Rough figures, taken from calculations and perturbed at random.

Estimated metastable (6+/5+) level's depth below the conduction band minimum for carbon replacing oxygen complexed with silicon replacing hafnium (C_O–Si_Hf) in HfZrO4 (#7, ordered alloy phase) (remark: the host may rearrange around C_O–Si_Hf(+6); C_O–Si_Hf(+6) may not be converged) (approximate DFT-HSE06): about 2.36 eV.
The approximate DFT-HSE06 prediction for the metastable (1+/0) level's depth below the conduction band minimum of carbon replacing oxygen complexed with an oxygen monovacancy (C_O–V_O) in monoclinic Ga2O3 is about 1.12 eV.
If approximate DFT-HSE06 is used for carbon replacing oxygen complexed with an oxygen monovacancy (C_O–V_O) in monoclinic ZrO2, the resulting metastable (2+/1+) level's depth below the conduction band minimum is 2.4 eV.
Approximate DFT-HSE06 puts the metastable (1-/2-) level's depth below the conduction band minimum for sodium replacing zinc complexed with sodium replacing zinc (Na_Zn–Na_Zn) in zinc-blende ZnS (#216) at about 2.8 eV.
The approximate DFT-HSE06 number for the metastable (0/1-) level's depth below the conduction band minimum of Nb on Zr's site next to a vacancy of Zr in monoclinic ZrO2 (P21/c) (remark: the host may rearrange around Nb_Zr–v_Zr(0)) is about 2.80 eV.
Modelling magnesium replacing hafnium complexed with yttrium replacing hafnium (Mg_Hf–Y_Hf) in HfZrO4 (#7, ordered alloy phase) (remark: Mg_Hf–Y_Hf can rearrange into a lower defect) with approximate DFT-HSE06, one finds that the metastable (1-/2-) level's depth below the conduction band minimum is about 3.50 eV.
The approximate DFT-HSE06 prediction for the metastable (2+/1+) level's depth below the conduction band minimum of a vacancy of Ga next to a vacancy of O in InGaZnO4 (P2/m, an ordered alloy) (remark: the host may rearrange around v_Ga–v_O(+2); a lower state of v_Ga–v_O(+2) may be missing) is about 1.9 eV.
Using approximate DFT-HSE06, we find that the metastable (1-/2-) level's depth below the conduction band minimum for an oxygen–titanium divacancy (V_O–V_Ti) in rutile TiO2 (remark: sensitive to the host's soft mode) is 3.15 eV.
The table lists the approximate DFT-HSE06 metastable (0/1-) level's depth below the conduction band minimum for Ca on Y's site next to Si on Y's site in cubic Y2O3 (Ia-3) as about 0.4 eV.
